Estimates, from a fitted model

# ML-estimated band gap E_g [eV]; ML-estimated average atomic volume [Å³]; ML-estimated thermal conductivity [W/(m K)]; ML-estimated static dielectric constant; ML-estimated Debye temperature [K]
Li3BiO4 is 2.90 10.2 3.1 13.0 415
Lu0.15Yb0.85NbO4 is 4.77 11.9 3.1 19.5 443
BaFPdSe is 1.41 21 4.0 13.2 228
ordered NiSe$_{0.5}$S$_{0.5}$ is 0.03 14.7 10 17.2 309
C$_{8}$H$_{22}$N$_{2}$OIn$_{2}$I$_{8}$ is 2.28 17.0 1.3 5.01 150
orthorhombic Li$_{0.95}$Zn$_{0.05}$Ge$_{1.96}$Ga$_{0.04}$N$_{3}$ (Cmc2$_{1}$) is 3.81 11.2 18 9.3 636
Cu$_{0.5}$GePd$_{0.2}$Pb$_{1.75}$S$_{3.8}$ is 1.46 23 0.59 30.9 208
I-42d CuCdS2 is 1.36 21 4.6 10.9 247
Mg$_{2}$S$_{3}$Zn is 4.31 21 4.6 7.7 356
Zn3Sb6S10Cl is 1.76 24 0.9 36.3 218
Cu2CdGeS1.81Se2.19 is 1.66 22 1.7 11.2 253
ZnS$_{0.44}$O$_{0.56}$ is 2.95 15.2 10 8.8 372
ErNi₀.₈₆₄Co₀.₀₉₆Sb is 0.19 21 2.6 20.2 308
monoclinic BiLi$_{3}$S$_{3}$ (P2$_{1}$/c) is 1.95 19.6 0.9 21.5 264
MnO$_{7}$Si$_{2}$Zr is 4.66 11.7 3.4 10.7 580
Mg$_{0.6}$Zn$_{0.4}$S is 4.35 21 4.4 7.7 353
HfS1.14Se0.86 is 1.61 23 6.1 28.1 211
orthorhombic Rb$_{2.95}$Cs$_{0.05}$Ga$_{2}$As$_{3}$ (Cmce) is 1.18 31 1.5 11.4 174
Ag$_{2}$GeSe$_{4}$Sr is 1.38 25 0.51 13.2 176
CrFeO4 is 1.16 12.3 5.3 12.8 472
Na$_{0.9}$Ag$_{0.1}$F is 6.51 13.1 2.9 5.7 425
Cs$_{2}$ZnGe$_{3}$S$_{7.6}$O$_{0.4}$ is 3.34 27 0.79 7.5 203
RbYMo2O8 is 3.79 15.8 2.6 9.4 288
O$_{2}$Rb$_{2}$Si$_{2}$Sr$_{2}$Zn is 1.17 25 1.1 15.6 263
KI$_{3}$ (potassium triiodide) is 1.71 44 0.58 7.0 97.0
NaInSe$_{0.38}$S$_{1.62}$ is 2.87 22 1.3 14.7 275
Ga$_{5}$Sb$_{3}$SnTe is 0.59 29 4.8 17.0 249
KMo$_{2}$O$_{12}$P$_{3}$ is 1.84 13.6 4.5 8.2 441
GeHg$_{2}$S$_{4}$ is 2.18 23 0.8 16.5 187
In0.05Ga0.95N is 3.06 11.7 47 10.0 608
Na$_{1.4}$Li$_{0.6}$TiTeO$_{6}$ is 3.44 11.6 2.1 19.5 504
AsZn3N is 0.83 14.7 3.4 25.5 345